A fitted model's guesses for known or invented materials (not first-principles results)

crystal & symmetry & system & theory & lattice thermal diffusivity (D$_{lat}$) [mm²/s] \\
\hline
Ba2CaAs2 & C2/c & at 300 K & ML-r2SCAN+rVV10 & 0.81 \\
Ag$_{3}$LaS$_{3}$ & P$\bar{3}$1m & 300 K & ML-DFT-r2SCAN & 0.391 \\
ZrBeN$_{2}$ & Pnma & 300 K & ML-DFT-r2SCAN & 4.7 \\
BaPF$_{5}$ & P$\bar{1}$ & 300 K & ML-DFT-r2SCAN & 0.48 \\
Y$_{2}$BaSeO$_{5}$ & P4/mbm & 300 K & ML-DFT-r2SCAN & 1.27 \\
BiFe$_{3}$B$_{4}$O$_{12}$ & C2 & 300 K & ML-r2SCAN+U & 1.54 \\
Bi$_{2}$SnNb$_{2}$SO$_{11}$ & C2/c & 300 K & ML-DFT-r2SCAN & 0.60 \\
ordered HfMnZn$_{0.5}$Hg$_{1.5}$Se$_{5}$ & P2$_{1}$/c & 300 K & ML-DFT-r2SCAN & 0.334 \\
C$_{6}$H$_{10}$S$_{2}$ & P3m1 & 300 K & ML-r2SCAN+rVV10 & 1.58 \\
SnSr$_{2}$ & Pnma & 300 K & ML-DFT-r2SCAN & 1.01 \\
ordered BaTe$_{0.5}$S$_{0.5}$ & R3m & 300 K & ML-r2SCAN+rVV10 & 2.42 \\
PbCuAlF$_{9}$ & P3$_{2}$21 & 300 K & ML-DFT-r2SCAN & 0.89 \\